Estimated by a model fitted to DFT

{"compound": "ZrB12(111)/SiC2N4(111)", "method": "ML-r2SCAN+rVV10", "remark": "this method failed a lab check: work of separation", "work of separation [J m-2]": 1.36}